Output of a DFT surrogate for possibly hypothetical materials (not first-principles results)

When the hexagonal MnAs(10-11)/hexagonal K3Bi(10-10) contact is calculated with ML-r2SCAN+rVV10 with HSE06 band edges (remark: this method failed a lab check), the electron barrier is -0.23 eV.

When Pnma Nb2C(100) on Pnma YCrO3(110) is calculated with ML-r2SCAN+rVV10 with HSE06 band edges (remark: this method failed a lab check), the electron barrier is 1.58 eV.

We ran ML-r2SCAN+rVV10 with HSE06 band edges on Fm-3m Cu(111) on Ia-3 La2O3(110) (remark: this method failed a lab check) and found that its electron barrier is 2.07 eV.

We ran ML-r2SCAN+rVV10 with HSE06 band edges on Fm-3m Ag(111) on Pmn21 Cu2MgSiS4(110) (remark: this method failed a lab check) and found that its electron barrier is 1.73 eV.